crystal, method, remark, Young modulus [GPa]
tantalum boron oxide glass (Ta₀.₉₁B₀.₀₉O₂.₄₁), ML-r²SCAN+rVV10, a learned potential made the glass, 89
"silicon boron titanium niobium oxide glass (B/(Si+B+Ti+Nb) = 0.2, Ti/(Si+B+Ti+Nb) = 0.11, Nb/(Si+B+Ti+Nb) = 0.05)", ML-r²SCAN+rVV10, a learned potential made the glass, 52.8
"LaAlTiON glass (29.7 at.% La, 8 at.% Al, 2.4 at.% Ti, 56.9 at.% O and 3 at.% N)", ML-r²SCAN+rVV10, a learned potential made the glass, 84
"zirconium tellurium tantalum bismuth oxide glass (Te/(Zr+Te+Ta+Bi) = 0.22, Ta/(Zr+Te+Ta+Bi) = 0.19, Bi/(Zr+Te+Ta+Bi) = 0.06)", ML-r²SCAN+rVV10, a learned potential made the glass, 91
amorphous La78Zr15Al7 oxide, ML-r²SCAN+rVV10, a learned potential made the glass, 87
"HfPAlON glass (29.4 at.% Hf, 4.6 at.% P, 1.1 at.% Al, 51.3 at.% O and 13.6 at.% N)", ML-r²SCAN+rVV10, a learned potential made the glass, 144
amorphous Si70Al30 oxynitride with 36% N, ML-r²SCAN+rVV10, a learned potential made the glass, 148
silicon yttrium oxide glass (Si₀.₇₉Y₀.₂₁O₁.₈₉₅), ML-r²SCAN+rVV10, a learned potential made the glass, 72
amorphous Sb53Ga25Hf22 oxide, ML-r²SCAN+rVV10, a learned potential made the glass, 108
"SiZrON glass (31.7 at.% Si, 5.2 at.% Zr, 42.3 at.% O and 20.9 at.% N)", ML-r²SCAN+rVV10, a learned potential made the glass, 120
Te-Hf-O glass (cation ratio Te:Hf = 53:47), ML-r²SCAN+rVV10, a learned potential made the glass, 69
amorphous B61Hf39 oxide, ML-r²SCAN+rVV10, a learned potential made the glass, 81
"LaAlTiON glass (32.9 at.% La, 5 at.% Al, 3.7 at.% Ti, 46.7 at.% O and 11.7 at.% N)", ML-r²SCAN+rVV10, a learned potential made the glass, 81
"hafnium niobium strontium oxide glass (Nb/(Hf+Nb+Sr) = 0.31, Sr/(Hf+Nb+Sr) = 0.26)", ML-r²SCAN+rVV10, a learned potential made the glass, 90
tin zinc titanium oxide glass (Sn₀.₈₄Zn₀.₀₈Ti₀.₀₈O₁.₉₂), ML-r²SCAN+rVV10, a learned potential made the glass, 127
amorphous Si71B20Ta9 oxynitride with 25% N, ML-r²SCAN+rVV10, a learned potential made the glass, 88
amorphous In33Sb24Ga10Se33, ML-r²SCAN+rVV10, a learned potential made the glass, 38.3
"Al-W-H glass (23 at.% W and 7 at.% H, balance Al)", ML-r2SCAN, a learned potential made the glass; the modulus is about 15% above a fully relaxed glass's, 136
Sb₃H₂ glass (density 2.717 g/cm³), ML-r²SCAN+rVV10, a learned potential made the glass, 84
amorphous Ge22In78, ML-r²SCAN+rVV10, a learned potential made the glass, 41.5
"Se-Ge-Te-Sn glass (27 at.% Ge, 22 at.% Te and 16 at.% Sn, balance Se)", ML-r²SCAN+rVV10, a learned potential made the glass, 24.3
"HfAlZrON glass (24.5 at.% Hf, 10.7 at.% Al, 3.1 at.% Zr, 43.3 at.% O and 18.5 at.% N)", ML-r²SCAN+rVV10, a learned potential made the glass, 163
amorphous As50Sb15In17S18, ML-r²SCAN+rVV10, a learned potential made the glass, 38.6
"indium zinc germanium tungsten oxide glass (Zn/(In+Zn+Ge+W) = 0.2, Ge/(In+Zn+Ge+W) = 0.04, W/(In+Zn+Ge+W) = 0.03)", ML-r²SCAN+rVV10, a learned potential made the glass, 103